# Surrogate-model predictions for materials that may not exist

Pd (110)/ML MoS$_{2}$ junction by ML-r²SCAN+rVV10 with HSE06 band edges (remark: this method failed a lab check) → electron barrier 0.91 eV
Ti$_{2}$CCl$_{2}$/ML TiS$_{3}$ junction by ML-r²SCAN+rVV10 with HSE06 band edges (remark: this method failed a lab check) → electron barrier 0.33 eV
monolayer SnO on HfTe2 by ML-r²SCAN+rVV10 with HSE06 band edges (remark: this method failed a lab check) → electron barrier 2.63 eV
monolayer α-In2Se3 (octahedral In down) on Cd(0001) by ML-r²SCAN+rVV10 with HSE06 band edges (remark: this method failed a lab check) → electron barrier -0.57 eV
monolayer GaS on Ir(110) by ML-r²SCAN+rVV10 with HSE06 band edges (remark: this method failed a lab check) → electron barrier 0.93 eV
monolayer HfSe2 on IrTe2 by ML-r²SCAN+rVV10 with HSE06 band edges (remark: this method failed a lab check) → electron barrier 0.30 eV
ZrC (100)/ML HfSe$_{2}$ junction by ML-r²SCAN+rVV10 with HSE06 band edges (remark: this method failed a lab check) → electron barrier 0.17 eV
PtTe/ML WSSe (S side down) junction by ML-r²SCAN+rVV10 with HSE06 band edges (remark: this method failed a lab check) → electron barrier 0.82 eV
Os (0001)/ML α-In$_{2}$Se$_{3}$ (octahedral In down) junction by ML-r²SCAN+rVV10 with HSE06 band edges (remark: this method failed a lab check) → electron barrier -0.21 eV
monolayer SnSe2 on V(110) by ML-r²SCAN+rVV10 with HSE06 band edges (remark: this method failed a lab check) → electron barrier 0.58 eV
monolayer GaTe on Os(10-10) by ML-r²SCAN+rVV10 with HSE06 band edges (remark: this method failed a lab check) → electron barrier 0.85 eV
Tl (10$\bar{1}$0)/ML PdS$_{2}$ junction by ML-r²SCAN+rVV10 with HSE06 band edges (remark: this method failed a lab check) → electron barrier 0.43 eV